the Ga0.8125Al0.1875As/In0.3125Al0.6875As0.4375P0.5625 heterojunction grown on Si(001) was studied in ML-HSE06 + SOC (remark: this method failed a lab check), where its valence-band offset (Al0.1875Ga0.8125As minus In0.3125Al0.6875As0.4375P0.5625) equals 0.49 eV.